Estimates, from a fitted model

For each compound: ML-estimated mean atomic volume [Å³ per atom]; ML-estimated Debye temperature [kelvin]; ML-estimated formation energy [eV/atom]; ML-estimated bulk modulus [gigapascals]
EuSi = 25.3 275 -0.72 54
Nd$_2$Si$_{3.6}$Al$_{0.5}$O$_{2.4}$N$_{3.5}$ = 13.66 527 -2.11 132
ScAsTe = 22.3 306 -1.11 73
V$_4$CsSe$_8$O$_{24}$F = 14.71 293 -1.53 31.9
Sr$_4$Nd$_{21}$Sb$_{18}$ = 31.2 211 -1.24 58
SeH$_4$O$_2$I$_3$ = 21.3 138 -0.48 11.2
CdZrSmCs$_3$F$_{12}$ = 18.20 236 -3.53 39.3
NiLa$_2$BaO$_6$ (space group R$\bar{3}$, #148) = 14.18 342 -2.79 114
Ni$_2$Rb$_3$F$_7$ = 15.40 347 -2.65 54
C$_6$H$_4$AlI = 14.68 208 0.02 9.7
Ba2FeOs0.13W0.87O6 = 13.33 358 -2.62 144
GeTeH$_9$C$_3$OF$_5$ = 11.44 206 -0.93 11.3
DyGe2Os2 = 17.50 266 -0.46 161
Li$_3$P$_3$Bi$_2$O$_{12}$ = 12.25 385 -2.26 57
RbLi2Fe2B3O9 = 11.32 482 -2.30 74
BHCl = 16.06 202 -0.58 7.8
GdK$_2$O$_3$ = 18.34 312 -2.45 57
DySi2Mn2 = 15.94 447 -0.59 114
Cu$_3$K$_6$As$_2$C$_2$O$_{14}$ = 15.46 285 -1.63 34.5
EuSc2.99Al0.01B4O12 = 10.68 575 -3.34 155
Li$_{2.3}$As$_{0.63}$Se$_{0.37}$ = 16.52 412 -1.00 34.6
Mo$_2$AsSe$_2$ = 19.00 258 -0.54 63
SnK$_2$C$_4$N$_4$ = 22.1 159 -0.05 12.0
Mn$_4$KP$_3$O$_{12}$ = 12.78 479 -2.47 87